Estimated by a model fitted to DFT

* Fd3̄m LaRu₂(100)/P6₃/mmc Cd(0001) interface: estimated r²SCAN+rVV10 interfacial work of separation 2.12 J/m^2
* P6₃/mmc Zr(101̄0)/I4₁/amd TiO₂(101) interface: estimated r²SCAN+rVV10 (remark: this method failed a lab check: work of separation) interfacial work of separation 2.93 J/m^2
* Pnma CoB(001)/P6₃/mcm Zr₅Si₃(0001) interface: estimated r²SCAN+rVV10 interfacial work of separation 4.2 J/m^2
* I4/mmm In(101)/Imma BaAg₂(011) interface: estimated r²SCAN+rVV10 interfacial work of separation 1.17 J/m^2
* P4/mmm TiAlN₂(001) [rock salt (100)]/P6₃/mmc Ti(0001) interface: estimated r²SCAN+rVV10 interfacial work of separation 3.74 J/m^2
* P63/mmc NbSe2(0001) on P-3m1 AgScSe2(10-12): estimated r²SCAN+rVV10 (remark: this method failed a lab check: work of separation) interfacial work of separation 0.43 J/m^2
* Pnma Co2Si(001) on C2/m TaTe2(20-1): estimated r²SCAN+rVV10 interfacial work of separation 1.15 J/m^2
* P6₃/mcm Hf₅Si₃(101̄0)/Fd3̄m La₂Zr₂O₇(110) interface: estimated r²SCAN+rVV10 (remark: this method failed a lab check: work of separation) interfacial work of separation 1.48 J/m^2
* Im3̄m Cr(100)/Im3̄m Mo(110) interface: estimated r²SCAN+rVV10 interfacial work of separation 3.89 J/m^2
* P4/nmm InBi(001)/Cmc2₁ WP₂(010) interface: estimated r²SCAN+rVV10 interfacial work of separation 0.79 J/m^2
* Fm3̄m NiSi₂(110)/C2/m Gd₃BiO₃(201̄) interface: estimated r²SCAN+rVV10 (remark: this method failed a lab check: work of separation) interfacial work of separation 1.79 J/m^2
* P6₃/mmc Zr(101̄0)/Fd3̄m ZrMo₂(111) interface: estimated r²SCAN+rVV10 interfacial work of separation 5.43 J/m^2
* P4̄2m AgIn₅Se₈(001)/R3̄m CuAlO₂(011̄2) interface: estimated r²SCAN+rVV10 interfacial work of separation 0.46 J/m^2
* I41md NbP(001) on P63/mmc Zr3Al3C5(0001): estimated r²SCAN+rVV10 interfacial work of separation 2.98 J/m^2
* Fm-3m GdSb(100) on Pa-3 PdSb2(100): estimated r²SCAN+rVV10 interfacial work of separation 1.37 J/m^2
* Sr-terminated orthorhombic perovskite-structured SrZrO₃(010) with an Au(001) overlayer: estimated r²SCAN+rVV10 (remark: this method failed a lab check: a work of adhesion's change between two substrates) interfacial work of separation 0.91 J/m^2